Estimates, from a fitted model

Table. ML-estimated formation enthalpy [eV/atom].
YbAg5 -0.17
Ba-Cd compound BaCd -0.33
tin lead sulfide (SnPb$_{2}$S$_{4}$) -0.49
AgCeF4 -3.36
gallium holmium arsenide (GaHoAs$_{2}$) -0.92
SbF$_{5}$ -2.26
iridium carbide (IrC) (P6$_{3}$/mmc, #194) 0.23
Zn3KSe3 -0.96
BPt$_{3}$ -0.19
TlGa$_{2}$Br$_{6}$Cl -1.08
GeRe$_{2}$ -0.01
LaBi$_{3}$O$_{4}$F$_{4}$ -2.48
calcium telluride (CaTe$_{2}$) (Imma, #74) -1.22
Zn$_{2}$MgB$_{2}$H$_{12}$ -0.09
OCl (C2/m, #12) -0.16
iron hydride (FeH$_{2}$) (Fm$\bar{3}$m, #225) 0.00